Estimates, from a fitted model

compound | ML-estimated formation enthalpy [eV/atom]
Ga3Ni, -0.31
Cs2RuCl6, -1.54
Mn3Al2Ge3O12, -2.44
SbIO, -0.93
Cu3Si, -0.09
SbO4, -0.68
CoAsF7, -2.24
EuBi, -1.06
YGaCo2, -0.43
La2Si17, -0.18
In6Si3WO14F8, -2.57
InRu3, 0.11
ZrSb, -0.90
K2NaLaCl6, -2.43
Hf2Ge17, -0.15
PrNbO4, -3.39